Wherever a method is named below, the value is a machine-learned estimate of what it would give, not a calculation or measurement. Some random noise has been added.

For the segregation energy (negative when the best interface site is more stable than a site inside the semiconductor) of one vanadium atom in an interstitial position at the Lu/Si(001) interface (remark: an idealized interface), ML-predicted r2SCAN yields about -2.0 eV.
For the Y-on-Ge substitution in the first coordination shell of Ni substituting for Ge in SiGe (F-43m), the ML-predicted HSE06 pair binding strength (energy by which the neutral pair lies below its separate neutral constituents) is 1.11 eV.
In the ML-predicted HSE06 description of the Zr_i defect next to Re substituting for Ge in germanium, the association energy (energy released on pairing, with all species neutral) is 2.1 eV.
Next is Au(001) in contact with HfGeO4(001) (scheelite structure) across an interface containing 5.1 atoms/nm² of S (remark: not checked against measurements), where ML-predicted r2SCAN puts the work of separation at 0.0 J/m².
As for one Al atom in an interstitial position trapped by a vacant site bordered by two Ga in substitutional positions in Si (remark: all defects neutral), the incremental interstitial binding energy with ML-predicted HSE06 comes out at 4.53 eV.
For a system consisting of the Au interstitial attached to a dopant-vacancy complex of composition Sb2V in Ge (Fd-3m), the ML-predicted HSE06 interstitial trapping energy (energy before capture minus energy after, neutral charge states throughout) is 3.31 eV.
In the ML-predicted r2SCAN description of a layer of Pt(111) on a substrate of WO3(010) (monoclinic tungsten trioxide structure) with 5.4e14 atoms/cm² of Cl sandwiched between them (remark: not checked against measurements), the relaxed separation energy per unit area is 0.2 J/m2.
Question: For Nb at a site normally held by Ti next to an extra Co atom between lattice sites in SrTiO3, what is the defect binding energy (pair and separate parts all uncharged, positive means bound) in ML-predicted HSE06? Answer: about 0.5 eV.
We consider the As-on-Si substitution at an interface site in the amorphous Al0.9Mg0.1O1.45/SiGe(001) stack (remark: an idealized interface; a learned potential made the glass), for which the ML-predicted r2SCAN dopant segregation energy (best interface site relative to the semiconductor interior, negative if the interface is preferred) is about -0.9 eV.
If ML-predicted r2SCAN is used for interstitial vanadium at the boundary between Si(111) and a film of Pd5B2 (remark: an idealized interface), the resulting dopant segregation energy (best interface site relative to the semiconductor interior, negative if the interface is preferred) is about -1.8 eV.
If ML-predicted HSE06 is used for the defect in Ge made by adding the Mo_i defect to a dopant-vacancy complex of composition S3V (remark: all defects neutral), the resulting stepwise interstitial binding energy is about 1.7 eV.
Checked the ML-predicted r2SCAN+rVV10 relaxed work of separation (cost per unit area of detaching the film, with the impurity on the more favourable face) for the CoAl(110)/Al-ended AlB2(0001) (aluminium diboride structure) boundary decorated with an amount of Cl equivalent to 0.62 ML (remark: this method has passed no lab check, and failed one on pairs that react) and got 0.66 J/m2.
For the neutral-pair binding energy (positive when the pair is more stable than its separate neutral parts) for Cd at a site normally held by Hf immediately neighbouring Al occupying one Si site in hafnon, HfSiO4, the ML-predicted HSE06 value is -0.3 eV.
